These calculated values have been blurred a little, so none is exact

approximate hybrid DFT (HSE06) run on ferroelectric orthorhombic hafnium oxide, Sr_Hf-Ta_Hf (remark: the host may rearrange around Sr_Hf–Ta_Hf(+1)) finished: transition level below conduction band (+1/-1) = 4.65 eV